- monoclinic Hf₄Zn₅In₂Mo₁₄ (space group #12): ML-r2SCAN meta-GGA Fermi velocity v_F (rms) 2.9 ×10⁵ m/s